Surrogate-model predictions

At the ML-r2SCAN level, N on interstitial sites [+1] in polar orthorhombic HfO2 shows an energy barrier for diffusion (excluding formation) of 1.25 eV.